Estimates for ideal, clean interfaces

A15 Nb₃Au(111)/tetragonal zirconia(101) by ML-r2SCAN+rVV10 (remark: this method failed a lab check: work of separation) → separation work 2.24 J/m^2
Fm-3m LaH2(110) on Pnma ThS2(100) by ML-r2SCAN+rVV10 (remark: this method failed a lab check: work of separation) → separation work 1.35 J/m^2
4H-type silicon carbide (11−20) covered by lead(001) by ML-r2SCAN+rVV10 (remark: this method failed its lab check) → ideal work of separation (W_sep) 1.31 J/m^2
R-3m PtCoO2(01-12) on P63/mmc LiO(0001) by ML-r2SCAN+rVV10 (remark: this method failed a lab check: work of separation) → separation work 0.87 J/m^2
NaCl-type ThGe(100)/rutile iridium oxide (110) by ML-r2SCAN+rVV10 → separation work 3.67 J/m^2
Fm-3m ScS(100) on F-43m CdTe(110) by ML-r2SCAN+rVV10 (remark: this method failed a lab check: work of separation) → separation work 0.41 J/m^2
cubic LuPd(100)/tetragonal barium trisulfide (001) by ML-r2SCAN+rVV10 (remark: this method failed a lab check: work of separation) → separation work 3.83 J/m^2
MAX-phase Ti₂GaN(0001)/tetragonal SrGa₄(103) by ML-r2SCAN+rVV10 → separation work 3.12 J/m^2
tetragonal dinickel boride (110)/orthorhombic silver(III) oxide (110) by ML-r2SCAN+rVV10 (remark: this method failed a lab check: work of separation) → separation work 4.18 J/m^2
cubic yttrium dihydride (111)/fcc palladium(111) by ML-r2SCAN+rVV10 → separation work 3.39 J/m^2
Fe(110) on WO3(−101) (monoclinic tungsten trioxide structure) by ML-r2SCAN+rVV10 (remark: this method failed a lab check: a work of adhesion's change between two substrates) → ideal work of separation (W_sep) 1.31 J/m^2
hexagonal ruthenium(0001)/rhombohedral boron(10-11) by ML-r2SCAN+rVV10 (remark: this method failed a lab check: work of separation) → separation work 4.35 J/m^2
cubic Cu₃Au(100)/hexagonal molybdenum ditelluride (0001) by ML-r2SCAN+rVV10 (remark: this method failed a lab check: work of separation) → separation work 1.15 J/m^2
cubic HfW₂(110)/tetragonal zinc fluoride (110) by ML-r2SCAN+rVV10 (remark: this method failed a lab check: work of separation) → separation work 1.94 J/m^2
monoclinic niobium pentoxide (100)/rhombohedral Al₆Ge₅(10-11) by ML-r2SCAN+rVV10 → separation work 1.52 J/m^2
cubic hafnium carbide (100)/tetragonal praseodymium oxytelluride (103) by ML-r2SCAN+rVV10 (remark: this method failed a lab check: work of separation) → separation work 1.18 J/m^2